Surrogate-model predictions

{"compound": "A-type lanthanum oxide", "system": "(V_La–Ag_La) defect complex", "method": "ML-hybrid DFT (HSE06)", "binding energy (positive if they attract) (between neutral defects) [eV]": 0.99}
{"compound": "tetragonal tin monoxide", "system": "(Nb_Sn–Na_Sn) defect complex", "method": "estimated hybrid DFT (HSE06)", "binding energy (positive if they attract) (Fermi level at mid-gap) [eV]": 0.31}
{"compound": "corundum alumina", "system": "diffusion of interstitial tungsten, q=+3", "method": "surrogate hybrid DFT (HSE06)", "migration barrier [eV]": 3.58}
{"compound": "zinc oxide (ZnO)", "system": "(Coᵢ–V_O) defect complex", "method": "estimated hybrid DFT (HSE06)", "remark": "shallow levels aren't counted", "transition level above valence band (+2/+1) [eV]": 1.3}
{"compound": "silicon (Si)", "system": "(Crᵢ–N_Si) defect complex", "method": "estimated hybrid DFT (HSE06)", "remark": "shallow levels aren't counted", "transition level above valence band (+1/0) [eV]": 0.23}
{"compound": "4H-silicon carbide", "space_group": "P6₃mc", "system": "(Mnᵢ–B_C) defect complex", "method": "ML-estimated hybrid DFT (HSE06)", "remark": "shallow levels aren't counted", "transition level below conduction band (0/-1) [eV]": 0.28}
{"compound": "zinc-blende CdTe", "space_group": "F-43m", "system": "C on Te's site next to Cu on Cd's site", "method": "ML-estimated hybrid DFT (HSE06)", "binding energy (positive if they attract) (C_Te(-2) + Cu_Cd(-1) → C_Te–Cu_Cd(-3)) [eV]": -0.87}
{"compound": "monoclinic zirconia", "space_group": "P2₁/c", "system": "(Y_Zr–As_O) defect complex", "method": "ML-estimated hybrid DFT (HSE06)", "binding energy (positive if they attract) (between neutral defects) [eV]": 2.43}
{"compound": "HfZrO4", "space_group": "Pc", "system": "Si on Hf's site next to interstitial C, an ordered alloy", "method": "surrogate hybrid DFT (HSE06)", "binding energy (positive if they attract) (Si_Hf(0) + C_i(0) → Si_Hf–C_i(0)) [eV]": 1.88}
{"compound": "aluminum nitride (AlN)", "system": "(V_N–As_N) defect complex", "method": "ML-hybrid DFT (HSE06)", "binding energy (positive if they attract) (As_N(+1) + v_N(+1) → As_N–v_N(+2)) [eV]": 0.45}
{"compound": "polar orthorhombic hafnium oxide", "space_group": "Pca2₁", "system": "(W_Hf–Si_Hf) defect complex", "method": "ML-estimated hybrid DFT (HSE06)", "binding energy (positive if they attract) (Si_Hf(0) + W_Hf(+2) → Si_Hf–W_Hf(+2)) [eV]": 0.74}
{"compound": "wurtzite beryllium oxide", "system": "(Zn_Be–S_O) defect complex", "method": "ML-estimated hybrid DFT (HSE06)", "binding energy (positive if they attract) (S_O(0) + Zn_Be(0) → S_O–Zn_Be(0)) [eV]": 0.39}
{"compound": "β-silicon nitride", "space_group": "P6₃/m", "system": "(Hᵢ–I_N) defect complex", "method": "surrogate hybrid DFT (HSE06)", "remark": "shallow levels aren't counted", "transition level below conduction band (+3/+1) [eV]": 4.19}
{"compound": "Cu2O", "space_group": "Pn-3m", "system": "In on Cu's site next to interstitial Be", "method": "ML-predicted hybrid DFT (HSE06)", "binding energy (positive if they attract) (between neutral defects) [eV]": -0.52}
{"compound": "α-quartz silica", "system": "(Fᵢ–V_Si) defect complex", "method": "ML-estimated hybrid DFT (HSE06)", "binding energy (positive if they attract) (v_Si(0) + F_i(+1) → v_Si–F_i(+1)) [eV]": 2.89}
{"compound": "HfSiO4", "space_group": "I41/amd", "system": "In on Si's site next to Se on O's site", "method": "ML-estimated hybrid DFT (HSE06)", "remark": "shallow levels aren't counted", "transition level below conduction band (+1/0) [eV]": 5.13}
{"compound": "IGZO (InGaZnO₄)", "space_group": "P2/m", "system": "(In_O–Ga_Zn) defect complex, ordered alloy", "method": "ML-hybrid DFT (HSE06)", "binding energy (positive if they attract) (Fermi level at mid-gap) [eV]": -0.63}
{"compound": "fluorite-type calcium fluoride", "system": "diffusion of interstitial cobalt, q=0", "method": "estimated DFT (r2SCAN)", "migration barrier [eV]": 1.05}
{"compound": "alpha-quartz GeO2", "space_group": "P3121", "system": "Sc on Ge's site next to interstitial Cu", "method": "surrogate hybrid DFT (HSE06)", "binding energy (positive if they attract) (Fermi level at mid-gap) [eV]": 1.25}
{"compound": "gallium arsenide (GaAs)", "system": "(Hᵢ–C_As) defect complex", "method": "ML-hybrid DFT (HSE06)", "binding energy (positive if they attract) (C_As(-1) + H_i(+1) → C_As–H_i(0)) [eV]": 1.36}
{"compound": "diamond-cubic Ge", "space_group": "Fd-3m", "system": "interstitial O next to interstitial O", "method": "ML-hybrid DFT (HSE06)", "binding energy (positive if they attract) (between neutral defects) [eV]": 0.6}
{"compound": "zinc selenide (ZnSe)", "system": "(Oᵢ–Mo_Zn) defect complex", "method": "ML-hybrid DFT (HSE06)", "remark": "shallow levels aren't counted", "transition level above valence band (+1/0) [eV]": 1.29}
{"compound": "rutile tin dioxide", "space_group": "P4₂/mnm", "system": "(Te_O–Sn_O) defect complex", "method": "ML-estimated hybrid DFT (HSE06)", "remark": "shallow levels aren't counted", "transition level above valence band (+4/+2) [eV]": 1.5}
{"compound": "carbon (C)", "space_group": "Fd3̄m", "system": "(Oᵢ–Be_C) defect complex", "method": "surrogate hybrid DFT (HSE06)", "binding energy (positive if they attract) (Be_C(-1) + O_i(0) → Be_C–O_i(-1)) [eV]": 2.35}
{"compound": "TiO2", "space_group": "P42/mnm", "system": "Ca migration by the vacancy mechanism, rutile, on Ti's site, paired with a vacancy of Ti, charge -6", "method": "ML-estimated hybrid DFT (HSE06)", "migration barrier [eV]": 1.85}
{"compound": "gallium antimonide (GaSb)", "system": "diffusion of interstitial silicon, q=0", "method": "surrogate DFT (r2SCAN)", "migration barrier [eV]": 0.6}
{"compound": "Y2O3", "space_group": "Ia-3", "system": "Ti migration by the interstitial mechanism, bixbyite, charge 0", "method": "surrogate DFT (r2SCAN)", "migration barrier [eV]": 1.74}
{"compound": "tungstenite (tungsten disulfide)", "space_group": "P6₃/mmc", "system": "(Liᵢ–B_W) defect complex", "method": "surrogate hybrid DFT (HSE06)", "binding energy (positive if they attract) (B_W(-2) + Li_i(+1) → B_W–Li_i(-1)) [eV]": 1.34}
{"compound": "In2O3", "space_group": "Ia-3", "system": "Cl migration by the vacancy mechanism, bixbyite, on O's site, paired with a vacancy of O, charge +1", "method": "ML-predicted hybrid DFT (HSE06)", "migration barrier [eV]": 2.74}
{"compound": "indium phosphide (InP)", "system": "vanadium interstitial neighboring indium-site sodium", "method": "ML-estimated hybrid DFT (HSE06)", "remark": "shallow levels aren't counted", "transition level above valence band (0/-1) [eV]": 1.28}
{"compound": "hexagonal boron nitride", "system": "(Mn_B–Mg_B) defect complex", "method": "ML-estimated hybrid DFT (HSE06)", "binding energy (positive if they attract) (between neutral defects) [eV]": 1.75}
{"compound": "rhombohedral lanthanum aluminate", "system": "(N_O–C_O) defect complex", "method": "surrogate hybrid DFT (HSE06)", "binding energy (positive if they attract) (C_O(+6) + N_O(-1) → C_O–N_O(+5)) [eV]": 2.92}